Estimates for ideal, clean interfaces

Calculations on Ti2O(0001) on a Sc5Si3(0001) substrate with ML-estimated r²SCAN+rVV10 yield a separation work of 3.6 J m-2. With ML-estimated r²SCAN+rVV10, we obtain for LaRu2(100) on a TaNi2(110) substrate a separation work of 3.6 J m-2. Calculations on ScNi2(110) on a CuAu(110) substrate with ML-estimated r²SCAN+rVV10 yield a separation work of 3.5 J m-2. With ML-estimated r²SCAN+rVV10, we obtain for Tl(0001) on Y2Si2O7(110) (thortveitite structure) (remark: this method failed a lab check: a work of adhesion's change between two substrates) an ideal work of separation (W_sep) of 0.5 J m-2. With ML-estimated r²SCAN+rVV10, we obtain for TiH2(112) on a Ni3Si(100) substrate a separation work of 3.5 J m-2. Calculations on LaNi2(100) on a RuO2(110) substrate with ML-estimated r²SCAN+rVV10 yield a separation work of 3.8 J m-2. Calculations on Ba2ZrS4(001) on a TeO2(100) substrate with ML-estimated r²SCAN+rVV10 yield a separation work of 0.7 J m-2. Calculations on TaTe2(20-1) on a rhombohedral InSe(0001) substrate with ML-estimated r²SCAN+rVV10 (remark: this method failed a lab check: work of separation) yield a separation work of 0.3 J m-2.